Within ML-r²SCAN, Ca8Cd3ZrS12 in P1, #1 is found to have a density of 3.50 g/cm³.
SnMoOs2PtO11 in R3, #146 was studied in ML-HSE, where its density equals 8.03 g/cm³.